Estimates from a network trained on simulations for possibly hypothetical materials (not first-principles results):

ML-r2SCAN+rVV10 and r2SCAN run on trigonal SrCa2P2 (P-3m1, no. 164) finished: summed IR intensity ΣI_IR = 2367 km/mol
ML-r2SCAN+rVV10 and r2SCAN run on Ag4HfS4 (P42/nmc) finished: summed IR intensity ΣI_IR = 1444 km/mol
ML-r2SCAN+rVV10 and HSE06 run on C4H12F2FeO4 (P21/c) finished: summed IR intensity ΣI_IR = 9719 km/mol
ML-r2SCAN+rVV10 and r2SCAN run on orthorhombic YI2SiTe4 (I222, no. 23) finished: summed IR intensity ΣI_IR = 1630 km/mol
ML-r2SCAN+rVV10 and r2SCAN run on trigonal Ra3OSe2 (P-3m1, no. 164) finished: summed IR intensity ΣI_IR = 2154 km/mol
ML-r2SCAN+rVV10 and r2SCAN run on monoclinic Zn2Sn2Sb3As (C2, no. 5) finished: summed IR intensity ΣI_IR = 951 km/mol
ML-DFT (r2SCAN) run on cubic La3Ga5O12 (lanthanum gallium garnet) (Ia-3d, no. 230) finished: summed IR intensity ΣI_IR = 14678 km/mol
ML-DFT (r2SCAN) run on orthorhombic YCuHfS4 (Imma, no. 74) finished: summed IR intensity ΣI_IR = 3512 km/mol
ML-DFT (r2SCAN) run on BaTiTeO6 (P-31c) finished: summed IR intensity ΣI_IR = 7499 km/mol
ML-DFT (r2SCAN) run on cubic Sc4Ga5CuTe12S2 (F-43m, no. 216) finished: summed IR intensity ΣI_IR = 6095 km/mol
ML-DFT (r2SCAN) run on orthorhombic Er2SiO4Se (Cmce, no. 64) finished: summed IR intensity ΣI_IR = 6206 km/mol
ML-DFT (r2SCAN) run on orthorhombic C10H17IO5 (Pnc2, no. 30) finished: summed IR intensity ΣI_IR = 5012 km/mol
ML-r2SCAN+rVV10 and r2SCAN run on orthorhombic Ca2SnSe4 (Pnma, no. 62) finished: summed IR intensity ΣI_IR = 1693 km/mol
ML-DFT (r2SCAN) run on tetragonal LiCa7Br8F8 (P4/nmm, no. 129) finished: summed IR intensity ΣI_IR = 6234 km/mol
ML-DFT (r2SCAN) run on cubic Rh3GaO6 (Ia-3, no. 206) finished: summed IR intensity ΣI_IR = 5909 km/mol
ML-r2SCAN+rVV10 and r2SCAN run on monoclinic Mg2Sn2Sb4AsP (C2/c, no. 15) finished: summed IR intensity ΣI_IR = 2168 km/mol
ML-DFT (r2SCAN) run on tetragonal Ba5Cu2O8 (I4/mmm, no. 139) finished: summed IR intensity ΣI_IR = 8634 km/mol
ML-r2SCAN+U and HSE06 run on BaDy2CoO5 (Pnma) finished: summed IR intensity ΣI_IR = 6917 km/mol
ML-r2SCAN+rVV10 and r2SCAN run on orthorhombic CaAu2SiSe4 (I222, no. 23) finished: summed IR intensity ΣI_IR = 1536 km/mol
ML-r2SCAN+rVV10 and r2SCAN run on monoclinic CaYAgTe3 (C2/m, no. 12) finished: summed IR intensity ΣI_IR = 1541 km/mol
ML-DFT (r2SCAN) run on monoclinic NaLu8Hf6AlO26 (P2_1/m, no. 11) finished: summed IR intensity ΣI_IR = 28381 km/mol
ML-r2SCAN+rVV10 and r2SCAN run on monoclinic Cu(CH3)2Br (C2/c, no. 15) finished: summed IR intensity ΣI_IR = 681 km/mol
ML-DFT (r2SCAN) run on tetragonal KBeAs (P4/nmm, no. 129) finished: summed IR intensity ΣI_IR = 1064 km/mol
ML-DFT (r2SCAN) run on triclinic Ba3Nb2S2(PS4)4 (P-1, no. 2) finished: summed IR intensity ΣI_IR = 7318 km/mol